Estimates for ideal, clean interfaces

Ni(111) on Ni2Si(100) (Co2Si structure) by estimated r²SCAN+rVV10 (remark: this method has passed no lab check, and failed one on pairs that react) → W_sep 4 J/m²
Ba₂OTe(001)/Bi₂Se₃(0001) interface by estimated r²SCAN+rVV10 → W_sep 0.4 J/m²
PdHg(110)/MoP(101̄0) interface by estimated r²SCAN+rVV10 → W_sep 2 J/m²
LaTe(100)/SiO₂(001) (P4₁2₁2) interface by estimated r²SCAN+rVV10 (remark: this method failed a lab check: work of separation) → W_sep 2 J/m²